Learned estimates of DFT results for possibly hypothetical materials (not calculations).

[ML-r2SCAN with HSE06 band edges] YIn3/AlN(0001) interface (remark: this method failed a lab check): barrier height Φ_Bn = 2.34 eV
[ML-r2SCAN with HSE06 band edges] CoZn13 on Si(110) (remark: this method failed a lab check): barrier height Φ_Bn = 0.58 eV
[ML-r2SCAN with HSE06 band edges] PtGe2/GaN(000-1) interface (remark: this method failed a lab check): barrier height Φ_Bn = 1.19 eV
[ML-r2SCAN with HSE06 band edges] ScNiSi/BeTe(001) interface (remark: this method failed a lab check): barrier height Φ_Bn = 1.65 eV
[ML-r2SCAN with HSE06 band edges] Ni3Si/AlGaN2(0001) interface (remark: this method failed a lab check): barrier height Φ_Bn = 2.19 eV
[ML-r2SCAN with HSE06 band edges] Hf5Si3/Ga2AsP(001) interface (remark: this method failed a lab check): barrier height Φ_Bn = 0.97 eV
[ML-r2SCAN with HSE06 band edges] Ca2In/H-terminated diamond(110) interface (remark: this method failed a lab check): barrier height Φ_Bn = 4.06 eV
[ML-r2SCAN with HSE06 band edges] Sc2Sb/AlGaN2(0001) interface (remark: this method failed a lab check): barrier height Φ_Bn = 0.92 eV
[ML-r2SCAN with HSE06 band edges] HfPd3 on AlGaAs2(001) (remark: this method failed a lab check): barrier height Φ_Bn = 0.96 eV
[ML-r2SCAN with HSE06 band edges] MoIr3/AlAs(001) interface (remark: this method failed a lab check): barrier height Φ_Bn = 0.90 eV
[ML-r2SCAN with HSE06 band edges] ZrPd3 on β-Ga2O3(001) (remark: this method failed a lab check): barrier height Φ_Bn = 0.27 eV
[ML-r2SCAN with HSE06 band edges] HfMo2 on InP(001) (remark: this method failed a lab check): barrier height Φ_Bn = 0.31 eV
[ML-r2SCAN with HSE06 band edges] Lu3Si5/AlN(10-10) interface (remark: this method failed a lab check): barrier height Φ_Bn = 2.35 eV
[ML-r2SCAN with HSE06 band edges] TaC/Ge(001) interface (remark: this method failed a lab check): barrier height Φ_Bn = 0.60 eV
[ML-r2SCAN with HSE06 band edges] LaS/β-Ga2O3(001) interface (remark: this method failed a lab check): barrier height Φ_Bn = -0.02 eV
[ML-r2SCAN with HSE06 band edges] PdH/AlN(10-10) interface (remark: this method failed a lab check): barrier height Φ_Bn = 2.95 eV
[ML-r2SCAN with HSE06 band edges] MgCu2/BAs(001) interface (remark: this method failed a lab check): barrier height Φ_Bn = 1.24 eV
[ML-r2SCAN with HSE06 band edges] BeAu/InGaAs2(110) interface (remark: this method failed a lab check): barrier height Φ_Bn = 0.00 eV
[ML-r2SCAN with HSE06 band edges] V2C/β-Ga2O3(001) interface (remark: this method failed a lab check): barrier height Φ_Bn = 0.07 eV
[ML-r2SCAN with HSE06 band edges] MoNi3/Si(001) interface, with segregated As (remark: this method failed a lab check): barrier height Φ_Bn = 0.45 eV
[ML-r2SCAN with HSE06 band edges] Mo3Si/4H-SiC(000-1) interface (remark: this method failed a lab check): barrier height Φ_Bn = 1.44 eV
[ML-r2SCAN with HSE06 band edges] TiRh3/Si(110) interface, with segregated B (remark: this method failed a lab check): barrier height Φ_Bn = 0.69 eV
[ML-r2SCAN with HSE06 band edges] YH2/InAlAs2(001) interface (remark: this method failed a lab check): barrier height Φ_Bn = 0.21 eV
[ML-r2SCAN with HSE06 band edges] Ta3B4/4H-SiC(000-1) interface (remark: this method failed a lab check): barrier height Φ_Bn = 0.88 eV